Machine-learning estimates, not calculations

Crystal, Method, Remark, Work per unit area to separate the interface into two free surfaces [J m⁻²]
Pt2Si(112)/V(100) stack, estimated r2SCAN+rVV10, -, 4.37
SrSn(001)/LaCuOSe(101) stack, estimated r2SCAN+rVV10, this method failed a lab check: work of separation, 0.73
TaC(100)/ZnV2O6(001) stack, estimated r2SCAN+rVV10, this method failed a lab check: work of separation, 1.76
Fm-3m ZrB12(100) on Cm AlGa3N4(010) [wurtzite (11-20)], estimated r2SCAN+rVV10, this method failed a lab check: work of separation, 3.29
ScAl3(100)/hexagonal BN(0001) stack, estimated r2SCAN+rVV10, this method failed a lab check: work of separation, 0.34
Ta5Si3(101)/K2SO4(100) stack, estimated r2SCAN+rVV10, this method failed a lab check: work of separation, 0.91
Cu(100)/BaTiF6(10-10) stack, estimated r2SCAN+rVV10, this method failed a lab check: work of separation, 0.34
ZrGe2(021)/Co2Si(101) stack, estimated r2SCAN+rVV10, -, 3.4